Approximate values: calculated results with some random noise added.

This section concerns the PtTeS/WTeSe vdW heterojunction (remark: unreliable, as it has next to no gap; this method failed a lab check: barrier for holes), whose barrier height for holes going from WTeSe to PtTeS in approximate r²SCAN+rVV10 with HSE06 band edges is 1.39 eV.
At the approximate HSE06 hybrid DFT level, the interfacial segregation energy (Si bulk reference) for tellurium occupying Ge or Si lattice sites at the interface of germanium on (001)-oriented silicon (1.69×10¹⁴/cm²) is about 0.05 eV.
In the approximate r²SCAN+rVV10 with HSE06 band edges description of the WSSe/PtTeS vdW heterojunction (remark: unreliable, as it has next to no gap; this method failed a lab check: barrier for holes), the barrier height for holes going from PtTeS to WSSe is -1.09 eV.
As for Mg on Ti's site next to Nb on Ti's site in rutile TiO2 (P42/mnm) (remark: sensitive to the host's soft mode), the pair binding energy for neutral pair from neutral constituents (isolated defects minus complex) with approximate HSE06 hybrid DFT comes out at about 2.57 eV.
The approximate r2SCAN meta-GGA data give the energy at the substitutional site in the sixth Si atomic layer relative to the main interface site for C_Ge or C_Si at the Si$_{0.5}$Ge$_{0.5}$/Si(001) interface (1.69×10¹⁴/cm²) (remark: the alloy is an ordered stand-in) as about 0.0 eV.
The approximate r²SCAN+rVV10 with HSE06 band edges number for the barrier height for electrons going from LaSF to YNiSb of F-43m YNiSb(100) on P4/nmm LaSF(001) is about 0.53 eV.
In the approximate r2SCAN meta-GGA description of migration of the $\mathrm{Cl_{O}}$–$\mathrm{V_{O}}$ pair in HfSiO$_4$ (I4$_1$/amd, zircon-type, q = +3), the highest saddle-point energy for solute jumps is 3.05 eV.
Modelling diffusion of interstitial lanthanum in GeO$_2$ (P3$_1$21, α-quartz, q = +3) with approximate r2SCAN meta-GGA, one finds that the upper bound on the 3D migration barrier is 1.83 eV.
In approximate r2SCAN meta-GGA, the interfacial segregation energy (Si bulk reference) associated with Cl as an interstitial at the interface of Si0.5Ge0.5 on Si(110) (1.19×10¹⁴ per cm²) (remark: the alloy is an ordered stand-in) is about -0.15 eV.
The approximate r²SCAN with HSE06 band edges number for the barrier height Φ$_{Bp}$ of a TaRu/GaAs(110) Schottky contact (remark: this method failed its lab check) is about 0.9 eV.
Property: E$_m$ (3D); system: diffusion of interstitial bromine in CdTe (F$\bar{4}$3m, zinc-blende, q = +1); approximate HSE06 hybrid DFT value: about 0.4 eV.
In approximate PBE0, the pair binding energy for $\mathrm{N_{O}}^{+2}$ + $\mathrm{V_{Al}}^{+1}$ -> ($\mathrm{N_{O}}$–$\mathrm{V_{Al}}$)$^{+3}$ (isolated defects minus complex) associated with an aluminum-site vacancy neighboring substitutional nitrogen on the oxygen site in θ-Al$_2$O$_3$ (remark: N_O–v_Al can rearrange into a lower defect; the host may rearrange around v_Al(+1)) is about 6.3 eV.
